Values estimated by a neural network for possibly hypothetical materials:

ML-r²SCAN+rVV10 with HSE06 band edges gives a P3̄m1 SnSe₂(0001)/I4₁/amd YVO₄(110) stack a valence offset (film less substrate) of 2.41 eV.

ML-DFT-HSE06 gives Ca₃InAlO₆ (space group P2) an electronic permittivity of 3.45.